Al0.5625Ga0.4375Sb/InAs on InP(001)
functional: ML-HSE06+SOC
remark: this method failed a lab check
electron barrier from Al₀.₅₆₂₅Ga₀.₄₃₇₅Sb into InAs: -1.08 eV

GaAs/Al₀.₄₃₇₅Ga₀.₅₆₂₅As interface, (001) orientation, at the in-plane lattice constant of AlAs₀.₇₅P₀.₂₅
functional: ML-HSE06+SOC
remark: this method failed a lab check
electron barrier from GaAs into Al₀.₄₃₇₅Ga₀.₅₆₂₅As: 0.31 eV

In₀.₂₅Al₀.₁₈₇₅Ga₀.₅₆₂₅As/Al₀.₁₂₅Ga₀.₈₇₅As interface, (001) orientation, at the in-plane lattice constant of GaAs
functional: ML-HSE06+SOC
remark: this method failed a lab check
electron barrier from In₀.₂₅Al₀.₁₈₇₅Ga₀.₅₆₂₅As into Al₀.₁₂₅Ga₀.₈₇₅As: 0.11 eV

InAs₀.₉₃₇₅Sb₀.₀₆₂₅/GaAs₀.₀₆₂₅Sb₀.₉₃₇₅ interface, (001) orientation, at the in-plane lattice constant of InP
functional: ML-HSE06+SOC
remark: this method failed a lab check
electron barrier from InAs₀.₉₃₇₅Sb₀.₀₆₂₅ into GaAs₀.₀₆₂₅Sb₀.₉₃₇₅: 1.00 eV